Predictions of a model fitted to DFT for real and hypothetical materials

trigonal boria-type B2O3(01−11) covered by Re(0001) by ML-r2SCAN+rVV10 with HSE06 band edges -> Schottky barrier height for electrons 3.37 eV
scandium rhodium germanide ScRh4Ge6 in P-62m by ML-r²SCAN -> ωp 3.23 eV
CaSnO3/LaGa0.5Sc0.5O3 heterostructure, (001) orientation, at the in-plane lattice constant of SrSnO3 by an ML model of a dielectric-dependent hybrid + SOC (remark: this method failed a lab check) -> conduction band discontinuity ΔEc (positive if higher in LaGa0.5Sc0.5O3) 2.51 eV
barium indium telluride BaIn2Te4 in Pnma, (1 0 2) facet by ML-r²SCAN -> surface energy γ 0.32 J/m²
Zn0.0625Mg0.9375S/In0.125Ga0.875As heterostructure, (001) orientation, at the in-plane lattice constant of GaAs by ML-HSE06 + SOC (remark: this method failed a lab check) -> valence band discontinuity ΔEv (positive if higher in Zn0.0625Mg0.9375S) -2.38 eV
Ca2MgAsP in Cmc2_1, carriers: holes by ML-HSE06 with spin-orbit coupling where it matters, averaged at 300 K, over all directions -> HSE06 mean hole effective mass mh* 0.60 m₀
non-crystalline Y0.55Al0.45O0.77N0.49 by ML-r2SCAN+rVV10 (remark: a learned potential made the glass) -> formation energy -2.73 eV atom⁻¹
AlAs(110)/CaMg2As2(10-11) junction by ML-r2SCAN+rVV10 (remark: this method failed a lab check) -> separation work 0.52 J/m²
intermetallic BaMg4Au in F222 by ML-r²SCAN -> modulus of rigidity (G) 14.0 GPa
β-Al0.75In0.5Ga0.75O3/β-Al1.5Ga0.5O3 heterostructure, (001) orientation, at the in-plane lattice constant of β-Al1.25Ga0.75O3 by an ML model of a dielectric-dependent hybrid + SOC (remark: this method failed a lab check) -> conduction band discontinuity ΔEc (positive if higher in β-Al1.5Ga0.5O3) 1.49 eV
Pd(100)/ZrNCl monolayer by ML-r2SCAN+rVV10 -> unrelaxed work of separation W_sep 0.57 J/m²
cesium lithium neptunium sulfide Cs2LiNp3S8 in P1, (0 1 0) facet by ML-r2SCAN+rVV10 -> surface energy γ 0.40 J/m²
I4/mmm TiH2(101) on Fm-3m ScB12(100) by ML-r2SCAN+rVV10 (remark: this method failed a lab check) -> separation work 3.03 J/m²
intermetallic V3Rh3Pt2 in Immm by ML-r²SCAN -> K0 240 GPa
BaLaCuTeSe2 in Cmcm by ML-r2SCAN and r2SCAN+rVV10 -> high-frequency dielectric constant ε∞ 6.65
Hf3In/a-Al2O3 by ML-r²SCAN (remark: a learned potential made the glass; this method failed a lab check) -> effective work function 3.74 eV